TbAs3O9 (Cc) (at 300 K) was studied in ML-r2SCAN, where its frequency below which heat is carried (50%) equals 33.7 cm-1.

Within ML-r2SCAN, the Dy-Fe-Ga compound Dy4Fe5Ga3 (P-6m2, No. 187) is found to have a states at Fermi level of 0.65 per eV per atom.